Estimated by a model fitted to DFT

At the ML-r2SCAN+rVV10 level, the perovskite Ti3AlC(100)/cubic SiC2N4(100) interface (remark: this method failed a lab check: work of separation) shows a separation work of 2.2 J/m2. According to ML-r2SCAN+rVV10, the tetragonal zirconium dihydride (112)/orthorhombic RuGa2(111) interface (remark: this method failed a lab check: work of separation) has a separation work of 2.3 J/m2. At the ML-r2SCAN+rVV10 level, Fm-3m HoTe(100) on P4/nmm TaMoN(001) shows a separation work of 1.4 J/m2. According to ML-r2SCAN+rVV10, the tetragonal dysprosium oxytelluride (101)/rhombohedral antimony telluride (0001) interface has a separation work of 0.4 J/m2. According to ML-r2SCAN+rVV10, the orthorhombic silver(III) oxide (010)/orthorhombic zinc germanium nitride (010) interface has a separation work of 2.4 J/m2. At the ML-r2SCAN+rVV10 level, the hexagonal tantalum disulfide (0001)/cubic potassium hexachloroplatinate (100) interface (remark: this method failed a lab check: work of separation) shows a separation work of 0.2 J/m2. According to ML-r2SCAN+rVV10, the cubic rubidium iodide (100)/cubic copper(I) chloride (110) interface has a separation work of 0.2 J/m2. According to ML-r2SCAN+rVV10, CuAu(101) on PtSi(011) (MnP structure) (remark: this method has passed no lab check, and failed one on pairs that react) has an ideal work of separation (W_sep) of 2.3 J/m2. At the ML-r2SCAN+rVV10 level, the B2 TbMg(110)/α-CdP2(110) interface (remark: this method failed a lab check: work of separation) shows a separation work of 1.8 J/m2. At the ML-r2SCAN+rVV10 level, the marcasite-type nickel diantimonide (010)/cubic strontium titanate (100) interface (remark: this method failed a lab check: work of separation) shows a separation work of 0.7 J/m2. According to ML-r2SCAN+rVV10, the trigonal BaMg2As2(0001)/rhombohedral potassium lutetium sulfide (10-14) interface has a separation work of 0.8 J/m2. According to ML-r2SCAN+rVV10, P4/mbm YB4(001) on Pm-3m TmIn3(100) has a separation work of 2.8 J/m2. At the ML-r2SCAN+rVV10 level, the cubic iridium(111)/cubic germanium(100) interface (remark: this method failed a lab check: work of separation) shows a separation work of 3.1 J/m2. At the ML-r2SCAN+rVV10 level, the fluorite-type PtIn2(110)/fcc aluminum(100) interface shows a separation work of 1.9 J/m2. According to ML-r2SCAN+rVV10, the L12 NbIr3(100)/L12 ScRh3(111) interface has a separation work of 5.2 J/m2. According to ML-r2SCAN+rVV10, the cubic ruthenium aluminide (111)/AlB2-type yttrium disilicide (10-11) interface has a separation work of 4.7 J/m2.